Surrogate-model predictions

{"formula": "orthorhombic Cu2SnTe3 (010) on top of tetragonal FePt (100)", "xc": "ML-predicted r2SCAN+rVV10", "work per unit area to separate the interface into two free surfaces [J/m^2]": 2.2}
{"formula": "Au(111) on HfO2(110) (polar orthorhombic hafnia structure)", "xc": "ML-predicted r2SCAN+rVV10", "remark": "this method failed a lab check: a work of adhesion's change between two substrates", "reversible work per unit area to separate the interface into two free surfaces [J/m^2]": 1}
{"formula": "face-centered cubic Rh (111) on top of cubic CdTe (111)B", "xc": "ML-predicted r2SCAN+rVV10", "remark": "this method failed a lab check: work of separation", "work per unit area to separate the interface into two free surfaces [J/m^2]": 2.1}
{"formula": "cubic NdB6 (111) on top of orthorhombic BiNbO4 (010)", "xc": "ML-predicted r2SCAN+rVV10", "remark": "this method failed a lab check: work of separation", "work per unit area to separate the interface into two free surfaces [J/m^2]": 0.7}
{"formula": "P63/mmc Mo2GaC(0001) on Pm-3m LaB6(111)", "xc": "ML-predicted r2SCAN+rVV10", "work per unit area to separate the interface into two free surfaces [J/m^2]": 4.2}
{"formula": "hexagonal Re (0001) on top of wurtzite-stannite Cu2MgSiS4 (010)", "xc": "ML-predicted r2SCAN+rVV10", "remark": "this method failed a lab check: work of separation", "work per unit area to separate the interface into two free surfaces [J/m^2]": 1.7}
{"formula": "β-Co (110) on top of hexagonal InN (0001)B", "xc": "ML-predicted r2SCAN+rVV10", "remark": "this method failed a lab check: work of separation", "work per unit area to separate the interface into two free surfaces [J/m^2]": 3}
{"formula": "orthorhombic ScGe2 (010) on top of rhombohedral Bi (0001)", "xc": "ML-predicted r2SCAN+rVV10", "work per unit area to separate the interface into two free surfaces [J/m^2]": 1}
{"formula": "tetragonal Ti5Te4 (110) on top of α-Li2O (111)", "xc": "ML-predicted r2SCAN+rVV10", "remark": "this method failed a lab check: work of separation", "work per unit area to separate the interface into two free surfaces [J/m^2]": 0.3}
{"formula": "cubic YPd3 (100) on top of cubic SrO (100)", "xc": "ML-predicted r2SCAN+rVV10", "remark": "this method failed a lab check: work of separation", "work per unit area to separate the interface into two free surfaces [J/m^2]": 1}
{"formula": "bct In (001) on top of orthorhombic AuSn4 (110)", "xc": "ML-predicted r2SCAN+rVV10", "work per unit area to separate the interface into two free surfaces [J/m^2]": 1}
{"formula": "hexagonal Ti (0001) on top of rhombohedral RbLaO2 (0001)", "xc": "ML-predicted r2SCAN+rVV10", "remark": "this method failed a lab check: work of separation", "work per unit area to separate the interface into two free surfaces [J/m^2]": 0.4}